# Output of a DFT surrogate for real and hypothetical materials (not calculations)

crystal  space group  functional  estimated energy band gap [eV]
monoclinic Rb2SrThS4  No. 10  ML-r2SCAN+rVV10  2.7
orthorhombic Cs2SrBr4  No. 55  ML-r2SCAN+rVV10  4.8
triclinic La4IBr2ClO4  No. 2  ML-r2SCAN+rVV10  3.8
tetragonal Sr4Zn4CrCo4CuAu6  No. 115  ML-r²SCAN  0.0
triclinic NiZrWN4  No. 1  ML-r²SCAN  0.7
C17H14Ag2O3  P-1  ML-r2SCAN+rVV10  2.7
orthorhombic Ra4SiO3  No. 63  ML-r²SCAN  0.0
cubic Ti6Ni7Zn16  No. 225  ML-r²SCAN  0.0